Surrogate-model predictions

Compound; Functional; Remark; Work of separation per unit area [J m⁻²]
orthorhombic WP2 (021)/monoclinic As2Te3 (100) stack; surrogate r2SCAN+rVV10; this method failed a lab check: work of separation; 0.4
TaN (10-11) (P-62m)/cubic Ir (110) stack; surrogate r2SCAN+rVV10; -; 4.3
tetragonal Gd2BiO2 (103)/tetragonal AgAlS2 (101) stack; surrogate r2SCAN+rVV10; this method failed a lab check: work of separation; 1
tetragonal AlInAs2 (100) [zincblende (110)]/cubic MgO (100) stack; surrogate r2SCAN+rVV10; -; 0.5
P4/mmm NbRu(101) on Pm-3m YMg(111); surrogate r2SCAN+rVV10; -; 2.8
tetragonal PdHg (110)/tetragonal Nb3Si (100) stack; surrogate r2SCAN+rVV10; -; 2.9
cubic Ca (100)/rhombohedral Sr3P2O8 (0001) stack; surrogate r2SCAN+rVV10; this method failed a lab check: work of separation; 0.5
orthorhombic PdP2O6 (010)/tetragonal Ca4As2O (101) stack; surrogate r2SCAN+rVV10; -; 1.3
cubic Ta (110)/trigonal CaCd2P2 (10-11) stack; surrogate r2SCAN+rVV10; this method failed a lab check: work of separation; 2.6
cubic LuMg (111)/cubic CoGa (111) stack; surrogate r2SCAN+rVV10; -; 3.9
cubic LuPd (100)/trigonal PtTe2 (0001) stack; surrogate r2SCAN+rVV10; -; 2.2
tetragonal CoGa3 (001)/cubic AlP (100) stack; surrogate r2SCAN+rVV10; this method failed a lab check: work of separation; 1.9